Learned estimates of DFT results for known or invented materials

Calculations on rhombohedral cesium oxide (10-14) deposited on tetragonal zinc tin phosphide (101) with ML-r²SCAN+rVV10 with HSE06 band edges yield a valence band offset ΔEv (positive if lower in the substrate) of -0.08 eV. With ML-r²SCAN+rVV10 with HSE06 band edges, we obtain for P4/nmm Ba2OTe(001) on I-42d CuGaS2(110) a valence band offset ΔEv (positive if lower in the substrate) of 0.16 eV. With ML-r²SCAN+rVV10 with HSE06 band edges, we obtain for cubic magnesium stannide (111) deposited on orthorhombic GeAsSe(001) a valence band offset ΔEv (positive if lower in the substrate) of 1.88 eV. With ML-r²SCAN+rVV10 with HSE06 band edges, we obtain for cubic carbon(100) deposited on 3R-CuCrO₂(1-102) a valence band offset ΔEv (positive if lower in the substrate) of 0.23 eV. With ML-r²SCAN+rVV10 with HSE06 band edges, we obtain for cubic zinc gallate (110) deposited on rhombohedral AgScO₂(01-12) a valence band offset ΔEv (positive if lower in the substrate) of -1.51 eV. With ML-r²SCAN+rVV10 with HSE06 band edges, we obtain for cubic sodium chloride (100) deposited on tetragonal lead titanate (210) a valence band offset ΔEv (positive if lower in the substrate) of -1.86 eV. Calculations on P-3m1 CaZn2P2(0001) on R-3m MgAl2Se4(0001) with ML-r²SCAN+rVV10 with HSE06 band edges yield a valence band offset ΔEv (positive if lower in the substrate) of 1.12 eV. With ML-r²SCAN+rVV10 with HSE06 band edges, we obtain for Pnma LaBO3(011) on I-4 InPS4(100) a valence band offset ΔEv (positive if lower in the substrate) of 0.92 eV. With ML-r²SCAN+rVV10 with HSE06 band edges, we obtain for cubic lead sulfide (100) deposited on monoclinic Ba₃As₁₄(010) a valence band offset ΔEv (positive if lower in the substrate) of 0.80 eV. Calculations on 3R-CuCrO₂(1-102) deposited on tetragonal germanium dioxide (100) with ML-r²SCAN+rVV10 with HSE06 band edges yield a valence band offset ΔEv (positive if lower in the substrate) of 2.41 eV. With ML-r²SCAN+rVV10 with HSE06 band edges, we obtain for cubic potassium nickel trifluoride (100) deposited on rhombohedral sodium nitrate (10-14), coincidence cell 2 a valence band offset ΔEv (positive if lower in the substrate) of 0.11 eV. Calculations on cubic strontium fluoride (111) deposited on tetragonal SrAu₂O₄(110) with ML-r²SCAN+rVV10 with HSE06 band edges yield a valence band offset ΔEv (positive if lower in the substrate) of -3.07 eV. With ML-r²SCAN+rVV10 with HSE06 band edges, we obtain for layered lithium niobite (0001) deposited on rhombohedral Ba₃Nb₂O₈(0001) a valence band offset ΔEv (positive if lower in the substrate) of 4.21 eV. Calculations on Fm-3m NaI(100) on Fd-3m Si(100) with ML-r²SCAN+rVV10 with HSE06 band edges yield a valence band offset ΔEv (positive if lower in the substrate) of -2.20 eV. With ML-r²SCAN+rVV10 with HSE06 band edges, we obtain for cubic aluminum phosphide (100) deposited on tetragonal lanthanum oxyfluoride (001), coincidence cell 3 a valence band offset ΔEv (positive if lower in the substrate) of 2.39 eV. With ML-r²SCAN+rVV10 with HSE06 band edges, we obtain for trigonal bismuth phosphate (10-10) deposited on orthorhombic germanium difluoride (011) a valence band offset ΔEv (positive if lower in the substrate) of -1.36 eV. Calculations on cubic ceria(111) deposited on cubic cadmium selenide (110), coincidence cell 2 with ML-r²SCAN+rVV10 with HSE06 band edges yield a valence band offset ΔEv (positive if lower in the substrate) of -1.84 eV. Calculations on orthorhombic silver sulfate (011) deposited on monoclinic titanium trisulfide (001) with ML-r²SCAN+rVV10 with HSE06 band edges yield a valence band offset ΔEv (positive if lower in the substrate) of -0.31 eV. Calculations on cubic potassium bromide (100) deposited on matlockite-type barium hydride chloride (001) with ML-r²SCAN+rVV10 with HSE06 band edges yield a valence band offset ΔEv (positive if lower in the substrate) of -0.96 eV. Calculations on palmierite-type barium orthovanadate (01-12) deposited on orthorhombic perovskite neodymium gallate (100) with ML-r²SCAN+rVV10 with HSE06 band edges (remark: 4f levels left out) yield a valence band offset ΔEv (positive if lower in the substrate) of -0.16 eV. With ML-r²SCAN+rVV10 with HSE06 band edges, we obtain for tetragonal thulium oxyiodide (001) deposited on orthorhombic rubidium tetrachlorozincate (001) (remark: 4f levels left out) a valence band offset ΔEv (positive if lower in the substrate) of 0.94 eV. Calculations on Ia-3 In2O3(110) on F-43m GaAs(111)B with ML-r²SCAN+rVV10 with HSE06 band edges yield a valence band offset ΔEv (positive if lower in the substrate) of -2.56 eV. Calculations on rhombohedral strontium nitride iodide (10-14) deposited on cubic chromium nitride (100) with ML-r²SCAN+rVV10 with HSE06 band edges yield a valence band offset ΔEv (positive if lower in the substrate) of -0.71 eV. Calculations on cubic SiGe(110) deposited on cubic iron monosilicide (100), coincidence cell 3 with ML-r²SCAN+rVV10 with HSE06 band edges yield a valence band offset ΔEv (positive if lower in the substrate) of 0.53 eV. Calculations on P41212 TeO2(110) on P63/mmc MoTe2(0001) with ML-r²SCAN+rVV10 with HSE06 band edges yield a valence band offset ΔEv (positive if lower in the substrate) of -1.10 eV. With ML-r²SCAN+rVV10 with HSE06 band edges, we obtain for C2/m AlNbO4(110) on Pm-3m BaSnO3(100) a valence band offset ΔEv (positive if lower in the substrate) of -0.38 eV. With ML-r²SCAN+rVV10 with HSE06 band edges, we obtain for cubic magnesium stannide (110) deposited on orthorhombic iron diselenide (101) a valence band offset ΔEv (positive if lower in the substrate) of 0.84 eV. With ML-r²SCAN+rVV10 with HSE06 band edges, we obtain for trigonal CaMg₂Bi₂(0001) deposited on α-CaF₂(110) a valence band offset ΔEv (positive if lower in the substrate) of 7.04 eV. Calculations on tetragonal barium ditelluride (112) deposited on tetragonal InGaAs₂(112) [zincblende (110)], coincidence cell 3 with ML-r²SCAN+rVV10 with HSE06 band edges yield a valence band offset ΔEv (positive if lower in the substrate) of 0.08 eV. With ML-r²SCAN+rVV10 with HSE06 band edges, we obtain for Pnma GeS(001) on P42/mnm SnO2(100) a valence band offset ΔEv (positive if lower in the substrate) of 3.06 eV. With ML-r²SCAN+rVV10 with HSE06 band edges, we obtain for rhombohedral indium fluoride (01-12) deposited on tetragonal magnesium fluoride (110), coincidence cell 2 a valence band offset ΔEv (positive if lower in the substrate) of -0.19 eV. With ML-r²SCAN+rVV10 with HSE06 band edges, we obtain for Fm-3m ZrO2(111) on I-42d MgSiAs2(101) a valence band offset ΔEv (positive if lower in the substrate) of -3.29 eV.